1. Ti4N5 (130) [I4/m]: ML-LDA work function φ 4.1 eV